In place of calculations or measurements, all entries below give a machine-learned model's estimate of what the named method would yield. Some random noise has been added.

The table lists the estimated r2SCAN bulk-to-interface transfer energy (dopant energy at the best interface site minus that in the semiconductor) for Sb occupying one Ge site at the junction of Ru and Ge(001) (remark: an idealized interface) as about -0.77 eV.
For a system consisting of an extra Cu atom between lattice sites at the interface between NiSb and SiGe(001) (remark: an idealized interface), the estimated r2SCAN bulk-to-interface segregation energy is -1.6 eV.
Our estimated r2SCAN estimate of the segregation energy for a substitutional C atom at an interface site in the MnSi/Ge(001) stack (remark: an idealized interface) is -1.11 eV.
We report the estimated HSE06 complex binding energy (sum of the two neutral formation energies minus that of the neutral pair) for a single Pd atom replacing Sn in the first coordination shell of a vacancy left by a missing O atom in SnO as 1.84 eV.
The short answer is that the estimated HSE06 neutral complex binding energy for Si2N2O (Cmc21) with a single Nb interstitial sitting right next to one Ru atom in an interstitial position is 2.54 eV.
